Estimated by a model fitted to DFT

ML-estimated HSE06 predicts that a complex of an O vacancy and a C interstitial in α-Al2O3 has a pair binding energy (v_O(0) + C_i(0) → v_O–C_i(0)) of 2.8 eV.
ML-HSE06 gives Ba on C's site next to S on C's site in 4H-SiC a stabilization energy of the pair in Ba_C(-1) + S_C(+2) → Ba_C–S_C(+1) of 1.17 eV.
estimated HSE06 predicts that the Ti_Ga-H_i complex in β-Ga2O3 [C2/m] has a binding energy (positive if they attract) (Ti_Ga(+1) + H_i(+1) → Ti_Ga–H_i(+2)) of -0.39 eV.
ML-predicted HSE06 predicts that the Mg_In substitutional defect in the first coordination shell of Zn substituting for Ga in CuAu-I ordered InGaAs2 [P-4m2] (an ordered alloy) has a binding energy (positive if they attract) (Fermi level at mid-gap) of -0.32 eV.